Machine-learning estimates for known or invented materials:

ML-LDA run on monoclinic scandium zirconium titanium phosphide (ScZr8TiP12) in C2/m, (10-2) face finished: surface energy per unit area = 1.2 J/m2
ML-r²SCAN run on tetragonal Ca-Mn-In compound CaMnIn5 in P4/mmm, (113) face finished: surface energy per unit area = 0.7 J/m2
ML-r²SCAN run on orthorhombic strontium yttrium gallium arsenide (Sr3YGa3As9) in Pnma, (100) face finished: surface energy per unit area = 0.6 J/m2
ML-r²SCAN run on Cu8Sc in I4/mmm, (110) surface finished: surface energy per unit area = 1.6 J/m2
ML-r²SCAN+U run on orthorhombic gadolinium vanadium oxide (GdV2O4) in Fddd, (010) face finished: surface energy per unit area = 1.5 J/m2
ML-r²SCAN run on monoclinic C20H16N2 in P2_1, (10-1) face finished: surface energy per unit area = 0.1 J/m2
ML-r²SCAN run on monoclinic Be4Ge4SbAsP6 in P2/m, (201) face finished: surface energy per unit area = 0.9 J/m2
ML-r²SCAN run on tetragonal AgTiSbSe4 in P4_122, (100) face finished: surface energy per unit area = 0.3 J/m2
ML-r²SCAN+rVV10 run on monoclinic Zn4PS2Br in Pc, (10-1) face finished: surface energy per unit area = 0.6 J/m2
ML-r²SCAN run on tetragonal Tc-Ir compound Tc8Ir in I4/mmm, (100) face finished: surface energy per unit area = 2.9 J/m2
ML-r²SCAN run on orthorhombic ytterbium bismuth sulfide (YbBi2S4) in Pnma, (001) face finished: surface energy per unit area = 0.4 J/m2
ML-r²SCAN run on tetragonal Tc-Co-Pd compound TcCoPd in I4mm, (110) face finished: surface energy per unit area = 2.1 J/m2